1. GdMg2AlO5 (P1), (11-1) surface: ML-DFT-r2SCAN ionization potential 5.5 eV
2. Ca5PbBi2 (Pnma): ML-r2SCAN+rVV10 hole mass 0.5 m_e
3. Si(110) [Fd-3m] covered by SrCl2(110) [Fm-3m]: ML-r2SCAN+rVV10 with HSE06 band edges valence offset (film less substrate) -3.8 eV
4. Pd(001) bonded to Hf-terminated SrHfO3(010): ML-r2SCAN+rVV10 with HSE06 band edges electron barrier 3.2 eV